Surrogate-model predictions

TiAl<sub>3</sub>(112) (I4/mmm)/La<sub>2</sub>O<sub>3</sub>(01-11) (P-3m1) junction by ML-estimated r2SCAN+rVV10 (remark: this method failed a lab check: work of separation) -> W<sub>sep</sub> 1.22 J m-2
Sc(0001)/LaPO<sub>4</sub>(001) by ML-estimated r2SCAN+rVV10 (remark: this method failed a lab check: a work of adhesion's change between two substrates) -> W<sub>sep</sub> 1.46 J m-2
TmIn<sub>3</sub>(111) (Pm-3m)/BaMoO<sub>3</sub>(111) (Pm-3m) junction by ML-estimated r2SCAN+rVV10 -> W<sub>sep</sub> 2.28 J m-2
HoS(100) (Fm-3m)/CsO(011) (Immm) junction by ML-estimated r2SCAN+rVV10 (remark: this method failed a lab check: work of separation) -> W<sub>sep</sub> 0.46 J m-2
C(0001) (P6<sub>3</sub>/mmc)/Mg(0001) (P6<sub>3</sub>/mmc) junction by ML-estimated r2SCAN+rVV10 -> W<sub>sep</sub> 0.2 J m-2
NdPt<sub>2</sub>(110) (Fd-3m)/Ca<sub>3</sub>WO<sub>6</sub>(010) (P2<sub>1</sub>/c) junction by ML-estimated r2SCAN+rVV10 (remark: this method failed a lab check: work of separation) -> W<sub>sep</sub> 2.01 J m-2
Cu<sub>2</sub>ZnSnS<sub>4</sub>(100) (I-4)/CuBSe<sub>2</sub>(101) (I-42d) junction by ML-estimated r2SCAN+rVV10 -> W<sub>sep</sub> 1.17 J m-2
OsP<sub>2</sub>(010) (Pnnm)/ZrS<sub>3</sub>(001) (P2<sub>1</sub>/m) junction by ML-estimated r2SCAN+rVV10 -> W<sub>sep</sub> 0.45 J m-2
P-3m1 PtTe2(0001) on Fd-3m HfW2(111) by ML-estimated r2SCAN+rVV10 -> W<sub>sep</sub> 2.59 J m-2
TaO<sub>2</sub>(110) (P4<sub>2</sub>/mnm)/BaSnO<sub>3</sub>(100) (Pm-3m) junction by ML-estimated r2SCAN+rVV10 (remark: this method failed a lab check: work of separation) -> W<sub>sep</sub> 2.52 J m-2
Ni(110) (Fm-3m)/BeTe(110) (F-43m) junction by ML-estimated r2SCAN+rVV10 (remark: this method failed a lab check: work of separation) -> W<sub>sep</sub> 1.87 J m-2
SrTl(110) (Pm-3m)/Ba<sub>2</sub>Nb<sub>5</sub>O<sub>9</sub>(001) (P4/mmm) junction by ML-estimated r2SCAN+rVV10 -> W<sub>sep</sub> 1.13 J m-2
NbTe<sub>4</sub>(100) (P4/mcc)/CdS(11-20) (P6<sub>3</sub>mc) junction by ML-estimated r2SCAN+rVV10 (remark: this method failed a lab check: work of separation) -> W<sub>sep</sub> 0.43 J m-2
P4/mmm FePt(100) on Fd-3m Ag2MoO4(110) by ML-estimated r2SCAN+rVV10 (remark: this method failed a lab check: work of separation) -> W<sub>sep</sub> 1.8 J m-2
Sr(001)/Al-ended LiAlO<sub>2</sub>(101) by ML-estimated r2SCAN+rVV10 (remark: this method failed a lab check: a work of adhesion's change between two substrates) -> W<sub>sep</sub> 1.63 J m-2
Cd(10-10) (P6<sub>3</sub>/mmc)/NbRh<sub>3</sub>(100) (Pm-3m) junction by ML-estimated r2SCAN+rVV10 -> W<sub>sep</sub> 3.28 J m-2
CsCuO(010) (Cmcm)/Ho<sub>2</sub>O<sub>2</sub>Se(01-11) (P-3m1) junction by ML-estimated r2SCAN+rVV10 -> W<sub>sep</sub> 0.45 J m-2
TaAs<sub>2</sub>(20-1) (C2/m)/Tm(10-10) (P6<sub>3</sub>/mmc) junction by ML-estimated r2SCAN+rVV10 -> W<sub>sep</sub> 3.27 J m-2
Im-3m W(111) on Fm-3m CoSi2(110) by ML-estimated r2SCAN+rVV10 -> W<sub>sep</sub> 4.41 J m-2
Pm-3m TaIr3(110) on R3m MoS2(0001) by ML-estimated r2SCAN+rVV10 (remark: this method failed a lab check: work of separation) -> W<sub>sep</sub> 2.04 J m-2
CuAu<sub>3</sub>(110) (Pm-3m)/BaNiF<sub>6</sub>(11-20) (R-3m) junction by ML-estimated r2SCAN+rVV10 (remark: this method failed a lab check: work of separation) -> W<sub>sep</sub> 1.17 J m-2
Ti<sub>8</sub>Se<sub>3</sub>(001) (C2/m)/CuAu(001) (P4/mmm) junction by ML-estimated r2SCAN+rVV10 -> W<sub>sep</sub> 2.98 J m-2
Sr(0001) (P6<sub>3</sub>/mmc)/K<sub>2</sub>SO<sub>4</sub>(001) (Pnma) junction by ML-estimated r2SCAN+rVV10 (remark: this method failed a lab check: work of separation) -> W<sub>sep</sub> 0.4 J m-2
TaMoN(001) (P4/nmm)/Bi(01-12) (R-3m) junction by ML-estimated r2SCAN+rVV10 -> W<sub>sep</sub> 1.01 J m-2